All values below are estimates from a machine-learned model of what the named method would give, not calculations or measurements. Some random noise has been added.

ML-r2SCAN predicts the dopant segregation energy (positive if the dopant prefers the semiconductor interior to every interface site) for the V3Si/Si(110) interface with Al at an interstitial site (remark: an idealized interface) to be about -2.4 eV.
Checked the ML-r2SCAN dopant segregation energy (positive if the dopant prefers the semiconductor interior to every interface site) for an interface between TiIr3 and Si(001) containing the Se_Si substitutional defect (remark: an idealized interface) and got -1.0 eV.
Note on an interface between amorphous Si0.7Ge0.3O2 and Si(001) containing one Hf atom in an interstitial position (remark: an idealized interface; a learned potential made the glass): solute segregation energy (energy with the dopant at its preferred interface site less that with it in the semiconductor) with ML-r2SCAN is -3.52 eV.
ML-r2SCAN segregation energy (dopant energy at the best interface site minus that inside the semiconductor) for the Co_i defect at the interface of Si(001) with an overlayer of amorphous Al0.6Ti0.4O1.7 (remark: an idealized interface; a learned potential made the glass): about -0.3 eV.
Evaluating the interface segregation energy for the LaGe/Si(111) interface with an extra C atom between lattice sites (remark: an idealized interface) with ML-r2SCAN gives -2.2 eV.
